formula, space group, case, theory, remark, result
In0.6875Al0.3125As/Hg0.1875Mg0.8125S0.4375Te0.5625 heterojunction on GaSb(001), -, -, ML-HSE06 + spin-orbit coupling, this method failed a lab check, valence-band offset (In0.6875Al0.3125As minus Hg0.1875Mg0.8125S0.4375Te0.5625) 0.65 eV
CeTiGe, I4/mmm, (001) surface, ML-r²SCAN, -, surface energy 0.68 J m⁻²